Estimates for ideal, clean interfaces

| Compound | Method | Remark | Interfacial work of separation [J/m²] |
|---|---|---|---|
| trigonal TiTe2(0001)/rhombohedral AlF3(0001) junction | surrogate r²SCAN+rVV10 | this method failed a lab check: work of separation | 0.15 |
| orthorhombic PtGe2(110)/orthorhombic Ag2BaSnSe4(010) junction | surrogate r²SCAN+rVV10 | this method failed a lab check: work of separation | 0.74 |
| monoclinic TiO(201)/cubic TlBr(110) junction | surrogate r²SCAN+rVV10 | this method failed a lab check: work of separation | 0.9 |
| α-Ti2Se(100)/hexagonal ZrNi3(10-11) junction | surrogate r²SCAN+rVV10 | - | 4.31 |
| D0a TaNi3(010)/cubic BP(110) junction | surrogate r²SCAN+rVV10 | this method failed a lab check: work of separation | 3.84 |
| cubic ScNiBi(110)/cubic GaP(110) junction | surrogate r²SCAN+rVV10 | - | 1.42 |
| cubic LaRu2(110)/hexagonal LiO(11-20) junction | surrogate r²SCAN+rVV10 | this method failed a lab check: work of separation | 4.99 |
| C15 PrMg2(111)/cubic KCl(100) junction | surrogate r²SCAN+rVV10 | this method failed a lab check: work of separation | 0.32 |